Predictions of a model fitted to DFT for real and hypothetical materials

Nb$_{5}$Ge$_{3}$B [#193], (10$\bar{1}$2) slab
functional: ML-r2SCAN
workfunction: 4.1 eV

In [P63/mmc], dilute Sn solute
functional: ML-r2SCAN
solution energy relative to the elemental solute: 0.4 eV